Approximate values from a learned model for possibly hypothetical materials (not first-principles results).

We ran ML-r²SCAN+rVV10 on Sr4ScSe5 [I4/mmm] and found that its minimum unscreened plasma energy over polarizations is 0.35 eV.
When Li3U2Cu5P7 [P-4m2] is calculated with ML-r²SCAN, the max. atomic moment is 2.01 μ_B.
We ran ML-r²SCAN+rVV10 on Ir(001) on Ni2Si(101) (Co2Si structure) (remark: this method failed a lab check) and found that its wetting angle θ is 66 deg.
When Cu3Al2 [P4_132] is calculated with ML-r²SCAN, the reflectance (λ = 650 nm) is 68.9 %.
We ran ML-r²SCAN on La3Cu2Ag [P4/mmm] and found that its electronic density of states at the Fermi level N(EF) is 0.76 per eV per atom.
We ran ML-r²SCAN on Zr2Ti4Pd3N3 [I4/mmm] and found that its imaginary part of the interband dielectric function at 1.5 eV is 22.4.
We ran ML-r²SCAN on Be4Cr3Ni8Mo9 [R-3] and found that its ρ0λ along the best axis is 19.7 ×10⁻¹⁶ Ω m².
We ran ML-r²SCAN on CsAcF4 [P4/mmm] and found that its mdh* is 10.5 m₀.
We ran ML-r²SCAN on Ca2CuRh3O8 [P1] and found that its TD is 353 K.
When MgMnHfS4 [Imma] is calculated with ML-r²SCAN and r²SCAN+rVV10, the electronic contribution to the polarizability is 23.2 Å³ per formula unit.
When Sc6CoTi3 [P2_1/m] is calculated with ML-r²SCAN, the maximum plasma energy ħω_p is 1.52 eV.
We ran ML-r²SCAN on KLaW2O8 [C2/m] (calculated at 300 K) and found that its phonon thermal conductivity κph in grains of size 100 nm is 1.91 W m⁻¹ K⁻¹.
We ran ML-r²SCAN+rVV10 on Al2CeP2S7 [C2] and found that its net spin moment is 0.089 μB/atom.
We ran ML-r²SCAN on Y2CrOB2N2 [P-4m2] and found that its imaginary part of the dielectric function at 633 nm is 8.4.
When Dy2MoO6 [C2/c] is calculated with ML-r²SCAN shifted to the HSE06 gap, the refractive index at a wavelength of 589 nm is 2.20.
When Ti5ZrC6 [C2/m] is calculated with ML-r²SCAN, the Poisson's coefficient ν is 0.202.